formula, theory, remark, static relative permittivity εr
amorphous Si73Bi27 oxide, ML-r²SCAN, a learned potential made the glass, 7.30
Al-doped Ta2O5 glass (4 cation % Al), ML-r²SCAN, a learned potential made the glass, 18.3
amorphous B66P17Ag17 oxide, ML-r²SCAN, a learned potential made the glass, 5.42
amorphous Si50La29Al21 oxide, ML-r²SCAN, a learned potential made the glass, 10.2
amorphous Zr51Ta18Ti18Si13 oxide, ML-r²SCAN, a learned potential made the glass, 19.5
amorphous In61Ga21N18 oxide, ML-r²SCAN, a learned potential made the glass, 14.5
Al31.8Hf7.9O53.6N6.6 glass, ML-r²SCAN, a learned potential made the glass, 11.0
amorphous Nb43Sr42Hf15 oxide, ML-r²SCAN, a learned potential made the glass, 16.0